Surrogate-model predictions

crystal; system; theory; remark; result
monoclinic ZrO2; 1NN complex of a single Sc atom replacing Zr with W substituting for Zr; ML-estimated HSE06; shallow levels aren't counted; transition level below conduction band (+1/0) 2.05 eV
orthorhombic Si2N2O; Cl substituting for O immediately neighbouring substitutional W on the Si site; ML-HSE06; shallow levels aren't counted; transition level below conduction band (-2/-3) 0.32 eV
ferroelectric orthorhombic HfO2; complex of Fe at a Hf site and an extra, interstitial O atom; ML-HSE06; shallow levels aren't counted; energy of the -1/-3 transition below the conduction band bottom 3.55 eV